# Learned estimates of DFT results for real and hypothetical materials (not calculations)

## tetragonal Ba2ZrO4 (001)/tetragonal bismuth oxybromide (001) heterojunction
ML-r2SCAN+rVV10 with HSE06 band edges results
VBM of Ba2ZrO4 relative to BiOBr: 2.33 eV

## trigonal CaO2H2 (0001)/cubic strontium titanate (100) heterojunction
ML-r2SCAN+rVV10 with HSE06 band edges results
VBM of CaO2H2 relative to SrTiO3: -0.96 eV

## cubic SnF3 (111)/cubic aluminum arsenide (111)A heterojunction
ML-r2SCAN+rVV10 with HSE06 band edges results
VBM of SnF3 relative to AlAs: -2.29 eV

## monoclinic yttrium tantalate (001)/cubic strontium telluride (100) heterojunction
ML-r2SCAN+rVV10 with HSE06 band edges results
VBM of YTaO4 relative to SrTe: -3.69 eV

## Fm-3m CaO(100) on Fddd RuGa2(001)
ML-r2SCAN+rVV10 with HSE06 band edges results
VBM of CaO relative to RuGa2: -3.15 eV

## orthorhombic yttrium fluoride (010)/cubic ScPdSb (110) heterojunction
ML-r2SCAN+rVV10 with HSE06 band edges results
VBM of YF3 relative to ScPdSb: -7.19 eV

## cubic cesium auride (110)/cubic silicon (100) heterojunction
ML-r2SCAN+rVV10 with HSE06 band edges results
VBM of CsAu relative to Si: -0.33 eV

## cubic aluminum phosphide (110)/trigonal MgAl2C2 (10-11) heterojunction
ML-r2SCAN+rVV10 with HSE06 band edges results
VBM of AlP relative to MgAl2C2: -0.82 eV

## monoclinic strontium metaniobate (010)/cubic lithium selenide (110) heterojunction
ML-r2SCAN+rVV10 with HSE06 band edges results
VBM of SrNb2O6 relative to Li2Se: -2.59 eV

## tetragonal barium orthostannate (001)/rhombohedral SrNiF6 (10-10) heterojunction
ML-r2SCAN+rVV10 with HSE06 band edges results
VBM of Ba2SnO4 relative to SrNiF6: 2.58 eV

## tetragonal silver gallium sulfide (101)/cubic barium sulfide (100) heterojunction
ML-r2SCAN+rVV10 with HSE06 band edges results
VBM of AgGaS2 relative to BaS: 0.25 eV

## monoclinic titanium trisulfide (001)/cubic CsHgF3 (100) heterojunction
ML-r2SCAN+rVV10 with HSE06 band edges results
VBM of TiS3 relative to CsHgF3: 0.32 eV

## cubic potassium bromide (100)/tetragonal PZT 50/50 (110) [perovskite (100)] heterojunction
ML-r2SCAN+rVV10 with HSE06 band edges results
VBM of KBr relative to Pb2ZrTiO6: -0.63 eV

## orthorhombic calcium bromide (100)/tetragonal Ag2BaGeS4 (100) heterojunction
ML-r2SCAN+rVV10 with HSE06 band edges results
VBM of CaBr2 relative to Ag2BaGeS4: -2.22 eV

## orthorhombic barium iodide (101)/tetragonal rubidium azide (112) heterojunction
ML-r2SCAN+rVV10 with HSE06 band edges results
VBM of BaI2 relative to RbN3: 0.24 eV

## C2/c LuNbO4(010) on I4/mmm Sr4As2O(001)
ML-r2SCAN+rVV10 with HSE06 band edges results
VBM of LuNbO4 relative to Sr4As2O: -3.99 eV

## cubic calcium sulfide (100)/rhombohedral yttrium oxyfluoride (0001) heterojunction
ML-r2SCAN+rVV10 with HSE06 band edges results
VBM of CaS relative to YOF: 2.41 eV

## cubic zinc selenide (110)/tetragonal Si3Ge (112) [diamond structure (110)] heterojunction, fit 2
ML-r2SCAN+rVV10 with HSE06 band edges results
VBM of ZnSe relative to Si3Ge: -1.31 eV

## hexagonal SrIn2P2 (0001)/tetragonal tin dioxide (100) heterojunction
ML-r2SCAN+rVV10 with HSE06 band edges results
VBM of SrIn2P2 relative to SnO2: 3.21 eV

## cubic zinc sulfide (110)/orthorhombic dicalcium germanide (100) heterojunction
ML-r2SCAN+rVV10 with HSE06 band edges results
VBM of ZnS relative to Ca2Ge: -2.14 eV

## cubic rubidium fluoride (100)/antifluorite sodium telluride (111) heterojunction
ML-r2SCAN+rVV10 with HSE06 band edges results
VBM of RbF relative to Na2Te: -4.20 eV

## rhombohedral RbLaO2 (10-14)/tetragonal strontium molybdate (001) heterojunction
ML-r2SCAN+rVV10 with HSE06 band edges results
VBM of RbLaO2 relative to SrMoO4: 2.02 eV

## cubic sodium chloride (100)/rhombohedral AgScO2 (01-12) heterojunction
ML-r2SCAN+rVV10 with HSE06 band edges results
VBM of NaCl relative to AgScO2: -2.05 eV

## tetragonal copper cadmium tin sulfide (001)/silica (001) (P4_12_12) heterojunction
ML-r2SCAN+rVV10 with HSE06 band edges results
VBM of Cu2CdSnS4 relative to SiO2: 3.27 eV